Properties predicted by machine learning for known or invented materials

With ML-RPBE, we obtain for a (20-1)-oriented monoclinic Cr5CsS8 surface [C2/m] an O adsorption energy (RPBE) of 0.94 eV.
With ML-RPBE, we obtain for the (11-20) surface of MgRuP [P-62m] a N adsorption energy (RPBE) of -0.11 eV.
Calculations on a (10-10)-oriented hexagonal Ti6SiC4 surface [P6_3/mmc] with ML-RPBE yield a C adsorption energy (RPBE) of 1.64 eV.
With ML-RPBE, we obtain for a (100)-oriented monoclinic Ti3S4 surface [C2/m] a *CO adsorption energy ΔE from RPBE of -0.83 eV.
With ML-RPBE, we obtain for a (010)-oriented orthorhombic W2Sc5C7 surface [Cmmm] an O adsorption energy (RPBE) of -1.02 eV.
With ML-RPBE, we obtain for a (001)-oriented tetragonal In3AgAs2S2 surface [P-4m2] a H adsorption energy (RPBE) of 1.43 eV.
With an ML model of the study of adsorption in HSE06 (starting from r2SCAN's structures), we obtain for the (110) surface of ZnGeP2 [I-42d] an energy of adsorption of CO from the Heyd–Scuseria–Ernzerhof (HSE06) functional of -0.32 eV.
With an ML model of the study of adsorption in HSE06 (starting from r2SCAN+rVV10's structures), we obtain for a (3-1-21)-oriented dolomite-type SrMgC2O6 surface a HSE06-calculated hydrogen adsorption energy ΔE_H of 1.58 eV.